Surrogate-model predictions

wurtzite GaN, nickel substituting for gallium paired with a Cu_i interstitial; estimated HSE06; energy lowering upon pairing, Ni_Ga(-1) + Cu_i(+1) → Ni_Ga–Cu_i(0) 0.98 eV
zinc-blende InP in F-43m, F_P-O_i pair; ML-predicted HSE06; binding energy for E_F pinned at mid-gap 0.68 eV
4H-SiC in P63mc, B substituting for Si and the Co interstitial side by side; ML-HSE06; binding energy (attraction positive) for B_Si(-1) + Co_i(+2) → B_Si–Co_i(+1) 2.19 eV
2H-WS2 in P63/mmc, Ba at a site normally held by W and the Nb-on-W substitution on neighbouring sites; estimated HSE06; association energy for Ba_W(-2) + Nb_W(-1) → Ba_W–Nb_W(-3) -0.96 eV
cubic GaAs, Si_As-Zr_Ga pair; ML-HSE06; binding energy (positive if they attract) (Si_As(-1) + Zr_Ga(+1) → Si_As–Zr_Ga(0)) 0.4 eV
α-quartz SiO2, Ge on Si's site next to interstitial N; ML-predicted HSE06; charge-neutral pair binding energy 0.12 eV
monoclinic Ga2O3, C_i-Li_i pair; ML-predicted HSE06; binding energy with pair and constituents neutral 0.44 eV
zinc-blende SiGe, P on Si's site next to interstitial N, an ordered alloy; estimated HSE06; pair binding energy at total charge +1 0.26 eV
silicon, interstitial Li next to interstitial Mn; surrogate HSE06; complex binding energy, Li_i(+1) + Mn_i(0) → Li_i–Mn_i(+1) 0.3 eV
BN in F-43m, Mn on B's site next to P on B's site; ML-predicted HSE06; binding energy at E_F = the conduction band's bottom 1.13 eV
ZrSiO4 in I41/amd, I on O's site next to Si on Zr's site; ML-predicted HSE06; binding energy (positive if they attract) (I_O(+1) + Si_Zr(0) → I_O–Si_Zr(+1)) 1.46 eV
rutile TiO2, one In atom in place of a host Ti atom in the first coordination shell of an interstitial H atom; ML-HSE06; fixed-charge binding energy for In_Ti(0) + H_i(+1) → In_Ti–H_i(+1) 0.05 eV
wurtzite ZnO, F atom at an interstitial site beside Na on the Zn site; surrogate HSE06; binding energy with pair and constituents neutral 1.42 eV
bixbyite In2O3 in Ia-3, silicon in place of one oxygen atom beside substitutional phosphorus on the indium sublattice; ML-HSE06; binding energy (positive if they attract) (P_In(+2) + Si_O(+2) → P_In–Si_O(+4)) 1.31 eV
rutile SnO2, nearest-neighbour pair of a single Fe interstitial and a single Ta atom replacing Sn; surrogate HSE06; pair binding energy (Ta_Sn(+1) + Fe_i(0) → Ta_Sn–Fe_i(+1)) 0.17 eV
crystalline InGaZnO4, with Ga and Zn ordered in rows, W_In substitutional defect paired with Ga substituting for Zn at nearest-neighbour distance; ML-HSE06; binding energy with pair and constituents neutral -0.35 eV
β-Si3N4, As atom occupying a Si site next to a Si atom occupying a N site; ML-estimated HSE06; binding energy (attraction positive) for As_Si(+1) + Si_N(+1) → As_Si–Si_N(+2) 0.53 eV
zinc-blende GaP in F-43m, In occupying one Ga site adjacent to Cu at an interstitial site; surrogate HSE06; fixed-charge binding energy for In_Ga(0) + Cu_i(-1) → In_Ga–Cu_i(-1) 0.13 eV
germanium, Si-on-Ge substitution with a single Zn atom replacing Ge as its nearest neighbour; ML-predicted HSE06; pair binding energy (Si_Ge(0) + Zn_Ge(-2) → Si_Ge–Zn_Ge(-2)) -0.05 eV
wurtzite BeO, Hf_Be-Y_Be pair; estimated HSE06; binding energy associated with Hf_Be(+2) + Y_Be(+1) → Hf_Be–Y_Be(+3) -1.14 eV
tetragonal SrTiO3, N_i defect paired with substitutional La on the Sr site at nearest-neighbour distance; ML-HSE06; pair binding energy at total charge +3 -0.13 eV
theta-Al2O3 in C2/m, nearest-neighbor pair of an extra, interstitial hydrogen atom and boron substituting for aluminum; ML-predicted HSE06; binding energy (positive if they attract) (B_Al(0) + H_i(+1) → B_Al–H_i(+1)) 0.64 eV
HfZrO4 in Pc, Mg_Hf-N_i complex, an ordered alloy; ML-predicted HSE06; binding energy associated with Mg_Hf(-2) + N_i(-1) → Mg_Hf–N_i(-3) -0.14 eV
2H-WSe2 in P63/mmc, N_i-Ni_i pair; estimated HSE06; energy released by the reaction N_i(0) + Ni_i(+1) → N_i–Ni_i(+1) 0.57 eV